Estimated by a model fitted to DFT

Task: estimate the ML-HSE06 result for the nearest-neighbour configuration of a vacant Al site and one Be atom in place of a host Al atom in α-Al2O3 (remark: shallow levels aren't counted).
Answer: distance of the +1/0 level below the conduction band 7 eV

Q: What does estimated HSE06 give for the nearest-neighbour configuration of the H_i defect and a single Zn atom replacing Hf in HfZrO4 (space group Pc) (an ordered alloy) (remark: shallow levels aren't counted)?
A: The transition level below conduction band (+2/+1) is 5.17 eV.